Properties predicted by machine learning (not simulated directly).

We ran ML-r2SCAN, from the Fermi surface on trigonal ScW₂N₄ (#164) and found that its mean plasma frequency is 2.96 eV. When cubic Ti₃VPt₄Sn₄ (#215) is calculated with ML-r²SCAN, the bulk modulus is 146 GPa.